Task: estimate the ML-r2SCAN+rVV10 result for amorphous Ga₀.₆Sb₀.₃₄Si₀.₀₆ (remark: a learned potential made the glass).
Answer: modulus of elasticity in tension 57 GPa

Q: What does ML-r2SCAN+rVV10 give for amorphous Zn75Ga21Sn4 oxide (remark: a learned potential made the glass)?
A: The modulus of elasticity in tension is 95 GPa.

Task: estimate the ML-r2SCAN+rVV10 result for amorphous B₀.₃₈Si₀.₂₈Sr₀.₂₁P₀.₁₃O₁.₆₆ (remark: a learned potential made the glass).
Answer: modulus of elasticity in tension 49 GPa

Task: estimate the ML-r2SCAN+rVV10 result for amorphous C25O51Si24 at 1.958 g/cm³ (remark: a learned potential made the glass).
Answer: modulus of elasticity in tension 59 GPa

Q: What does ML-DFT (r2SCAN) give for amorphous B61Zr28Ga11 (remark: a learned potential made the glass; the modulus is about 15% above a fully relaxed glass's)?
A: The modulus of elasticity in tension is 201 GPa.

Q: What does ML-r2SCAN+rVV10 give for amorphous Si₀.₅₉Li₀.₃₂Zr₀.₀₉O₁.₅₂ (remark: a learned potential made the glass)?
A: The modulus of elasticity in tension is 72 GPa.

Q: What does ML-r2SCAN+rVV10 give for amorphous Ga₀.₃₉Te₀.₃₁Ge₀.₃ (remark: a learned potential made the glass)?
A: The modulus of elasticity in tension is 55 GPa.

Task: estimate the ML-r2SCAN+rVV10 result for amorphous Si81Sn19 oxynitride with 32% N (remark: a learned potential made the glass).
Answer: modulus of elasticity in tension 114 GPa

Task: estimate the ML-DFT (r2SCAN) result for amorphous Fe₀.₅₄W₀.₂₆P₀.₁₆B₀.₀₄ (remark: a learned potential made the glass; the modulus is about 15% above a fully relaxed glass's).
Answer: modulus of elasticity in tension 170 GPa

Task: estimate the ML-r2SCAN+rVV10 result for amorphous silicon boron aluminum oxynitride (Si₀.₅₅B₀.₃₅Al₀.₁O₀.₇₁N₀.₇₁) (remark: a learned potential made the glass).
Answer: modulus of elasticity in tension 129 GPa

Task: estimate the ML-r2SCAN+rVV10 result for amorphous S69W31 oxide (remark: a learned potential made the glass).
Answer: modulus of elasticity in tension 38 GPa

Q: What does ML-DFT (r2SCAN) give for amorphous Ti69Si21Ta10 (remark: a learned potential made the glass; the modulus is about 15% above a fully relaxed glass's)?
A: The modulus of elasticity in tension is 134 GPa.

Q: What does ML-r2SCAN+rVV10 give for amorphous Zr₀.₅₃S₀.₂₈Se₀.₁₉ (remark: a learned potential made the glass)?
A: The modulus of elasticity in tension is 100 GPa.

Q: What does ML-r2SCAN+rVV10 give for amorphous Y66Nb29Co5 oxide (remark: a learned potential made the glass)?
A: The modulus of elasticity in tension is 108 GPa.

Task: estimate the ML-DFT (r2SCAN) result for amorphous Ti₀.₆₆B₀.₂Al₀.₁₄ (remark: a learned potential made the glass; the modulus is about 15% above a fully relaxed glass's).
Answer: modulus of elasticity in tension 136 GPa

Q: What does ML-r2SCAN+rVV10 give for amorphous Si32H42C26 at 2.187 g/cm³ (remark: a learned potential made the glass)?
A: The modulus of elasticity in tension is 123 GPa.